Neural-network predictions for materials that may not exist:

With an ML model of a learned potential, we obtain for melt-quenched amorphous Ge43Si11Te22S24 a dens. of 4.1 g/cm^3.
With an ML model of a learned potential, we obtain for melt-quenched amorphous Ta0.59Si0.37Y0.04O2.076N0.133 a dens. of 5.2 g/cm^3.
Calculations on melt-quenched amorphous 37.7Al2O3·26.2Ta2O5·36.1SiO2 with an ML model of a learned potential yield a dens. of 4.3 g/cm^3.
Calculations on melt-quenched amorphous 33.1Al2O3·52.9SiO2·14Ta2O5 with an ML model of a learned potential yield a dens. of 3.5 g/cm^3.
Calculations on melt-quenched amorphous Si0.44Ta0.33Ti0.23O1.083N0.722 with an ML model of a learned potential yield a dens. of 4.9 g/cm^3.
Calculations on amorphous As16Ge7S77 with an ML model of a learned potential yield a dens. of 2.4 g/cm^3.
Calculations on melt-quenched amorphous 27.8Ta2O5·49.6SiO2·15Sc2O3·7.5Al2O3 with an ML model of a learned potential yield a dens. of 4.6 g/cm^3.
Calculations on melt-quenched amorphous Ge38Se23S39 with an ML model of a learned potential yield a dens. of 3.5 g/cm^3.
Calculations on amorphous S82Sc14Ti4 oxide with an ML model of a learned potential yield a dens. of 2.9 g/cm^3.
Calculations on melt-quenched amorphous Si0.7Mg0.23Sc0.07O1.076N0.439 with an ML model of a learned potential yield a dens. of 2.7 g/cm^3.
Calculations on amorphous Ga27S73 with an ML model of a learned potential yield a dens. of 2.7 g/cm^3.
Calculations on melt-quenched amorphous Si0.55Ta0.45O1.159N0.711 with an ML model of a learned potential yield a dens. of 5.1 g/cm^3.
Calculations on melt-quenched amorphous Si0.41Al0.33Y0.26O1.438N0.178 with an ML model of a learned potential yield a dens. of 3.4 g/cm^3.
Calculations on amorphous Sb92La8 oxide with an ML model of a learned potential yield a dens. of 4.6 g/cm^3.
Calculations on melt-quenched amorphous As30Sb23Te41S6 with an ML model of a learned potential yield a dens. of 5.5 g/cm^3.
With an ML model of a learned potential, we obtain for melt-quenched amorphous 45La2O3·47.3SiO2·7.6Y2O3 a dens. of 5.2 g/cm^3.
With an ML model of a learned potential, we obtain for melt-quenched amorphous Ge10Sb28Se62 a dens. of 4.8 g/cm^3.
Calculations on melt-quenched amorphous 37.9La2O3·27.6Ga2O3·27.6TiO2·6.9Y2O3 with an ML model of a learned potential yield a dens. of 5.3 g/cm^3.
With an ML model of a learned potential, we obtain for melt-quenched amorphous As11Se89 a dens. of 4.1 g/cm^3.
With an ML model of a learned potential, we obtain for amorphous Ge20Ga50Se30 a dens. of 4.7 g/cm^3.
Calculations on amorphous Si89Al8Sc3 oxynitride with 9% N with an ML model of a learned potential yield a dens. of 2.4 g/cm^3.
With an ML model of a learned potential, we obtain for melt-quenched amorphous Al0.42Si0.32Y0.26O1.01N0.433 a dens. of 3.6 g/cm^3.
With an ML model of a learned potential, we obtain for melt-quenched amorphous 40.8Al2O3·19.2Y2O3·33.6SiO2·6.4TiO2 a dens. of 3.4 g/cm^3.
With an ML model of a learned potential, we obtain for melt-quenched amorphous Ga16Ge33As11Te7Se33 a dens. of 4.8 g/cm^3.
With an ML model of a learned potential, we obtain for melt-quenched amorphous Si0.96Mg0.04O1.707N0.169 a dens. of 2.3 g/cm^3.
Calculations on amorphous As32Si14Se54 with an ML model of a learned potential yield a dens. of 3.7 g/cm^3.
Calculations on amorphous Ta67Si27Ti6 oxide with an ML model of a learned potential yield a dens. of 5.3 g/cm^3.
Calculations on melt-quenched amorphous 86SiO2·3.6La2O3·5.2MgO·5.2TiO2 with an ML model of a learned potential yield a dens. of 2.5 g/cm^3.
Calculations on amorphous Sb55Sc37La8 oxide with an ML model of a learned potential yield a dens. of 4.5 g/cm^3.
Calculations on melt-quenched amorphous 46.3Al2O3·34.7SiO2·9.9Ta2O5·9.1La2O3 with an ML model of a learned potential yield a dens. of 3.9 g/cm^3.
With an ML model of a learned potential, we obtain for melt-quenched amorphous Ge6As34Se51S9 a dens. of 4.0 g/cm^3.
With an ML model of a learned potential, we obtain for amorphous Si83Sc10Sr7 oxide a dens. of 2.5 g/cm^3.